Machine-learning estimates, not calculations

## α-quartz SiO2 (space group P3221), vacancy of O next to interstitial K
ML-estimated HSE06 results
pairing energy for E_F at the CBM (isolated defects minus complex): 0.83 eV

## germanium, Sn_{Ge}–Beᵢ
estimated HSE06 results
pairing energy for E_F at midgap (isolated defects minus complex): 0.14 eV